* Cs3LiMg2CoHg2F15 in P-31c: ML-DFT (r2SCAN) effective mass of holes in the a–b plane 21.2 m_e